{"compound": "BePb/a-ZrO2", "method": "ML-r²SCAN", "remark": "a learned potential made the glass", "work of separation with slabs frozen at the interface geometry [J/m²]": 1.63}
{"compound": "crystalline W3HfN4 on amorphous SiO2", "method": "ML-r²SCAN", "remark": "a learned potential made the glass", "work of separation with slabs frozen at the interface geometry [J/m²]": 0.73}
{"compound": "largely disordered Al3Ru/a-Al2O3, interfacial oxygen 2 nm⁻²", "method": "ML-r²SCAN", "remark": "a learned potential made the glass", "work of separation with slabs frozen at the interface geometry [J/m²]": 2.74}
{"compound": "PtGa/a-ZrO2", "method": "ML-r²SCAN", "remark": "a learned potential made the glass", "work of separation with slabs frozen at the interface geometry [J/m²]": 1.20}
{"compound": "AlCa/a-HfSiO4", "method": "ML-r²SCAN", "remark": "a learned potential made the glass", "work of separation with slabs frozen at the interface geometry [J/m²]": 2.18}
{"compound": "crystalline TaAlN2 on amorphous ZrO2", "method": "ML-r²SCAN", "remark": "a learned potential made the glass", "work of separation with slabs frozen at the interface geometry [J/m²]": 2.73}
{"compound": "largely disordered Ni3Zr/a-Al2O3, interfacial oxygen 4.5 nm⁻²", "method": "ML-r²SCAN", "remark": "a learned potential made the glass", "work of separation with slabs frozen at the interface geometry [J/m²]": 3.16}
{"compound": "crystalline NiZrN2/a-HfSiO4", "method": "ML-r²SCAN", "remark": "a learned potential made the glass", "work of separation with slabs frozen at the interface geometry [J/m²]": 1.40}
{"compound": "largely disordered ZnZr on amorphous Al2O3 with 2 O/nm² between them", "method": "ML-r²SCAN", "remark": "a learned potential made the glass", "work of separation with slabs frozen at the interface geometry [J/m²]": 3.27}
{"compound": "crystalline Sr3Ba/a-HfO2, interfacial oxygen 4.5 nm⁻²", "method": "ML-r²SCAN", "remark": "a learned potential made the glass", "work of separation with slabs frozen at the interface geometry [J/m²]": 2.92}
{"compound": "Ni3W/a-ZrO2", "method": "ML-r²SCAN", "remark": "a learned potential made the glass", "work of separation with slabs frozen at the interface geometry [J/m²]": 2.05}
{"compound": "CuSr/a-ZrO2", "method": "ML-r²SCAN", "remark": "a learned potential made the glass", "work of separation with slabs frozen at the interface geometry [J/m²]": 2.57}
{"compound": "Zr3Ru/a-Al2O3", "method": "ML-r²SCAN", "remark": "a learned potential made the glass", "work of separation with slabs frozen at the interface geometry [J/m²]": 3.35}
{"compound": "Sc3Lu/a-ZrO2", "method": "ML-r²SCAN", "remark": "a learned potential made the glass", "work of separation with slabs frozen at the interface geometry [J/m²]": 5.10}
{"compound": "AlNi on amorphous SiO2", "method": "ML-r²SCAN", "remark": "a learned potential made the glass", "work of separation with slabs frozen at the interface geometry [J/m²]": 0.60}
{"compound": "Zr3Tl on amorphous Al2O3", "method": "ML-r²SCAN", "remark": "a learned potential made the glass", "work of separation with slabs frozen at the interface geometry [J/m²]": 1.81}
{"compound": "crystalline MoPtZr2/a-Al2O3", "method": "ML-r²SCAN", "remark": "a learned potential made the glass", "work of separation with slabs frozen at the interface geometry [J/m²]": 3.34}
{"compound": "Ru3Ti on amorphous Al2O3", "method": "ML-r²SCAN", "remark": "a learned potential made the glass", "work of separation with slabs frozen at the interface geometry [J/m²]": 2.26}
{"compound": "GaIr/a-ZrO2", "method": "ML-r²SCAN", "remark": "a learned potential made the glass", "work of separation with slabs frozen at the interface geometry [J/m²]": 1.35}
{"compound": "Ba3Lu/a-HfSiO4", "method": "ML-r²SCAN", "remark": "a learned potential made the glass", "work of separation with slabs frozen at the interface geometry [J/m²]": 2.78}
{"compound": "Fe3Mg/a-ZrO2", "method": "ML-r²SCAN", "remark": "a learned potential made the glass", "work of separation with slabs frozen at the interface geometry [J/m²]": 2.20}
{"compound": "V3Sc/a-HfO2", "method": "ML-r²SCAN", "remark": "a learned potential made the glass", "work of separation with slabs frozen at the interface geometry [J/m²]": 3.93}
{"compound": "Ta3Si/a-Al2O3", "method": "ML-r²SCAN", "remark": "a learned potential made the glass", "work of separation with slabs frozen at the interface geometry [J/m²]": 2.00}
{"compound": "Sb3Al/a-SiO2", "method": "ML-r²SCAN", "remark": "a learned potential made the glass", "work of separation with slabs frozen at the interface geometry [J/m²]": 0.28}
{"compound": "Hf3Ru on amorphous SiO2", "method": "ML-r²SCAN", "remark": "a learned potential made the glass", "work of separation with slabs frozen at the interface geometry [J/m²]": 2.89}
{"compound": "crystalline MoTaN2/a-Al2O3", "method": "ML-r²SCAN", "remark": "a learned potential made the glass", "work of separation with slabs frozen at the interface geometry [J/m²]": 1.25}
{"compound": "crystalline NbPt/a-ZrO2", "method": "ML-r²SCAN", "remark": "a learned potential made the glass", "work of separation with slabs frozen at the interface geometry [J/m²]": 3.64}
{"compound": "crystalline MoVN2/a-ZrO2, interfacial oxygen 2 nm⁻²", "method": "ML-r²SCAN", "remark": "a learned potential made the glass", "work of separation with slabs frozen at the interface geometry [J/m²]": 3.19}
{"compound": "PtSi/a-SiO2", "method": "ML-r²SCAN", "remark": "a learned potential made the glass", "work of separation with slabs frozen at the interface geometry [J/m²]": 0.57}
{"compound": "crystalline CoZnN2/a-Al2O3, interfacial oxygen 4.5 nm⁻²", "method": "ML-r²SCAN", "remark": "a learned potential made the glass", "work of separation with slabs frozen at the interface geometry [J/m²]": 2.38}
{"compound": "SrSn/a-SiO2", "method": "ML-r²SCAN", "remark": "a learned potential made the glass", "work of separation with slabs frozen at the interface geometry [J/m²]": 1.64}
{"compound": "AlBe on amorphous HfO2", "method": "ML-r²SCAN", "remark": "a learned potential made the glass", "work of separation with slabs frozen at the interface geometry [J/m²]": 2.55}